Estimates for ideal, clean interfaces

- cubic LaRh2 (110)/orthorhombic GdAlO3 (001) interface: estimated r²SCAN+rVV10 (remark: this method failed a lab check: work of separation) work of separation 1.94 J/m²